Estimated by a model fitted to DFT

Compound	Space group	Case	Theory	Result
zinc blende silicon carbide	-	complex formed by S incorporated on the C sublattice and O incorporated on the C sublattice	ML-HSE06	binding energy E_b (positive means attraction) for (O_C-S_C)^{4+} from O_C^{2+} + S_C^{2+} -1.75 eV
monoclinic HfO2	P21/c	Se on O's site next to interstitial N	estimated HSE06	binding energy E_b (positive means attraction) for (Se_O-N_i)^{6+} from Se_O^{4+} + N_i^{2+} -1.11 eV